# Machine-learning estimates

Compound, Space group, Case, Method, Remark, Result
interface between Sr (111) and ZrSiO4 (100), -, -, ML-r2SCAN+rVV10 with HSE06 band edges, -, electron barrier height 1.10 eV
TcAs, No. 198, -, ML-r2SCAN+rVV10, without LO-TO splitting, highest-frequency Γ mode without LO–TO splitting 308 1/cm
MgB2, No. 65, -, ML-r²SCAN, -, intraband plasma frequency 6.38 eV
amorphous La2O3-SrO (molar ratio 69.5:30.5), -, -, an ML model of a learned potential, -, density ρ 5.45 g/cm³
amorphous Se42Te30Ge28, -, -, ML-r2SCAN+rVV10, a learned potential made the glass, Young's modulus of elasticity 17.3 GPa
AgTaO3/K0.5Na0.5SbO3 on LaScO3(001), -, -, an ML model of a dielectric-dependent hybrid + spin-orbit coupling, this method failed a lab check, hole barrier from AgTaO3 into K0.5Na0.5SbO3 0.80 eV
CsInF4, No. 2, -, ML-GW (G₀W₀@r2SCAN), -, predicted energy band gap 8.69 eV
CdS, No. 216, chlorine-on-sulfur substitution, ML-r2SCAN with HSE06 band edges, further charges may be stable, (+/0) donor level above the valence band 2.09 eV
"ZnxCd1−xSe (x = 0.5)/Zn0.25Cd0.3125Mg0.4375S0.75Se0.25 interface, strained to AlAs (001)", -, -, ML-HSE06 + spin-orbit coupling, this method failed a lab check, electron barrier from Zn0.5Cd0.5Se into Zn0.25Cd0.3125Mg0.4375S0.75Se0.25 0.43 eV
Sc3Ni2B3, No. 63, "neutral missing boron atom, B-rich limit", ML-r²SCAN, -, formation energy 1.89 eV
Si0.15625Ge0.84375/Si0.5625Ge0.4375 on Si(001), -, -, ML-HSE06 + spin-orbit coupling, this method failed a lab check, hole barrier from Si0.15625Ge0.84375 into Si0.5625Ge0.4375 0.43 eV
(-111)-oriented Ba2Nb4O7 surface, No. 2, -, ML-RPBE, -, E_ads(O) from RPBE -1.92 eV
R-3m Sb(01-15) on Fm-3m NbN(100), -, -, ML-r2SCAN+rVV10, this method failed a lab check, work of separation W_sep 0.93 J/m2
P63mc InN (10-10)/P63/mmc MoS2 (0001) heterointerface, -, -, ML-r2SCAN+rVV10 with HSE06 band edges, -, hole barrier from InN into MoS2 -0.06 eV
amorphous Te39Ge30Sb20Se11, -, -, ML-r2SCAN+rVV10, a learned potential made the glass, formation energy per atom (E_form) 0.03 eV per atom
amorphous Si0.73Mg0.27O1.13N0.4, -, -, ML-HSE06, a learned potential made the glass, predicted electronic gap counting tail states 4.49 eV
Y6Al2TiS14, No. 143, -, ML-r²SCAN, without LO-TO splitting, highest-frequency Γ mode without LO–TO splitting 479 1/cm
(01-1)-oriented Hf6In3Ge2P9O40 surface, No. 2, from the bulk band edges, ML-r²SCAN, -, IP 6.67 eV
Nb2Al4Fe5, No. 189, -, ML-r²SCAN, -, intraband plasma frequency 1.81 eV
MgIr/amorphous ZrO2, -, -, ML-r²SCAN, a learned potential made the glass, work of separation W_sep without relaxation 2.74 J/m2
(102)-oriented Cs8Sr3Mn9O16 surface, No. 113, from the bulk band edges, ML-r2SCAN+U, -, IP 2.41 eV
Ca3RuO5, Immm, -, ML-r²SCAN, -, formation enthalpy -2.53 eV per atom
BaAgP, P63/mmc, (10-11) surface, ML-r²SCAN, -, E_surf 0.72 J/m2
Y2Ni12P7, P31m, -, ML-r²SCAN, -, intraband plasma frequency 1.93 eV
Sr2GaSi3, Pmm2, -, ML-r²SCAN, -, intraband plasma frequency 4.35 eV
face-centered cubic Ni, -, dilute Mo dopant, ML-r²SCAN, -, solution energy relative to the elemental solute 0.09 eV
amorphous Al37Sb8S4Te51, -, -, ML-r2SCAN+rVV10, a learned potential made the glass, density ρ 4.65 g/cm³
N18F10O4, No. 2, -, ML-r2SCAN+rVV10, -, effective mass of holes 13.7 m_0
amorphous TiO2-La2O3-Al2O3 (molar ratio 64.9:27.7:7.4), -, -, ML-r2SCAN+rVV10, a learned potential made the glass, density ρ 5.01 g/cm³
(001)-oriented K2Na2HfO4 surface, No. 2, -, ML-r²SCAN, -, IP 3.57 eV
AgBe2GaSe4, No. 34, -, ML-r2SCAN and HSE06, -, high-frequency dielectric constant 6.26
Na3Mg4Nb3Te3Se7, No. 12, -, ML-r²SCAN, -, bulk modulus B 51.6 GPa